Compound, Method, Remark, Estimated Tauc band gap [eV]
amorphous Zr80Ta20 oxide, ML-r2SCAN with HSE06's shift, a learned potential made the glass; this method failed a lab check, 4.90
amorphous 26.7Al2O3-26La2O3-47.3TiO2 (mol%), ML-r2SCAN with HSE06's shift, a learned potential made the glass; this method failed a lab check, 4.61
amorphous 36.1Al2O3-40.8MgO-23.1WO3 (mol%), ML-r2SCAN with HSE06's shift, a learned potential made the glass; this method failed a lab check, 4.52
amorphous Sb55As17Ga28, ML-r2SCAN with HSE06's shift, a learned potential made the glass; this method failed a lab check, 0.33